Estimated by a model fitted to DFT

cubic Y2O3 [Ia-3], nearest-neighbour configuration of a single S atom replacing O and one C atom in an interstitial position
functional: ML-predicted HSE06
binding energy (positive if they attract) (Fermi level at the conduction band's bottom): 0.32 eV